formula & space group & functional & result \\
\hline
Ni5Pd4Pt5Zr8 & R3m & ML-r2SCAN meta-GGA & plasma frequency along the direction where it is highest 2.53 eV \\
AlF2H2NNa4 & P-1 & ML-r2SCAN+rVV10 & estimated ∂Eg/∂(ln V) -3.96 eV \\
GaMnPd4 & P-1 & ML-r2SCAN meta-GGA & ρλ along the worst axis 20.3 ×10⁻¹⁶ Ω m² \\
Al2Co2Cr3FeMnO12 & Cm & ML-r2SCAN+U & estimated ∂Eg/∂(ln V) 0.87 eV \\